Every entry in this file is a machine-learned estimate of what the listed functional would return, not a calculated or measured result. Some random noise has been added.

For the Sn(100)/CuAl2-type Ni2B(101) stack with 2.5e14 Mg atoms per square centimetre between the layers (remark: this method has passed no lab check, and failed one on pairs that react), estimated r2SCAN+rVV10 gives the relaxed separation energy per unit area as about 2.2 J/m2.
For reference, the estimated r2SCAN+rVV10 relaxed work of separation for B-ended aluminium diboride-type YB2(0001) covered first with 7.4e14 Cr atoms per square centimetre and then with NiAl(110) (remark: this method has passed no lab check, and failed one on pairs that react) is 3.04 J/m2.
The relaxed work of adhesion for the interface between Au(111) and RuO2(110) (rutile structure) containing S at 2.6 atoms per nm² (remark: this method has passed no lab check, and failed one on pairs that react), according to estimated r2SCAN+rVV10, is 1.14 J/m2.
In this work, the relaxed work of adhesion for the interface between Ag(001) and SnO2(101) (rutile structure) containing N at a coverage of 0.80 ML (remark: not checked against measurements) at the estimated r2SCAN level is about 0.0 J/m2.
We report the estimated r2SCAN relaxed work of separation for Au(001) on MoO2(010) (tugarinovite structure) with 6.8 atoms of S per square nanometre trapped beneath the film (remark: not checked against measurements) as about 0.1 J/m².
Method: estimated r2SCAN+rVV10; property: relaxed adhesion energy (work per area to split the interface, minimized over which surface keeps the impurity); structure: K(110) bonded to TiC(110) (rock salt structure) with 5.9e14 atoms/cm² of H in between (remark: this method has passed no lab check, and failed one on pairs that react); value: about 1.0 J/m².
The relaxed separation work obtained with estimated r2SCAN+rVV10 for W(110) bonded to SiO2(101) (α-cristobalite structure) with 7.3e14 atoms/cm² of N in between (remark: this method failed a lab check: a work of adhesion's change between two substrates) is about 0.6 J/m².
Note on the Rh(001)/LaPO4(010) (monazite structure) interface after the addition of a sheet density of 1.3e15 Cr atoms per cm² (remark: this method failed a lab check: a work of adhesion's change between two substrates): relaxed separation energy per unit area with estimated r2SCAN+rVV10 is 1.36 J/m².
Method: estimated r2SCAN+rVV10; property: relaxed separation work (lower of the values for leaving the impurity on the film or on the substrate); structure: orthorhombic perovskite-type LaScO3(001) coated with Rh(111), with 0.60 ML of H at the boundary (remark: this method failed a lab check: a work of adhesion's change between two substrates); value: 1.0 J/m².
[estimated r2SCAN+rVV10] The relaxed work of adhesion for Pd(111) on Ta2C(01-12) (anti-CdI2 structure) with F at 0.79 monolayer coverage between them (remark: this method has passed no lab check, and failed one on pairs that react) is 0.26 J/m2.
Modelling Al3Sc(111) bonded to molybdenum disilicide-type WSi2(001) with Cl at a coverage of 1/2 ML in between (remark: this method has passed no lab check, and failed one on pairs that react) with estimated r2SCAN+rVV10, one finds that the interfacial work of separation (both surfaces relaxed, impurity retained by the one that binds it more strongly) is 0.6 J/m2.
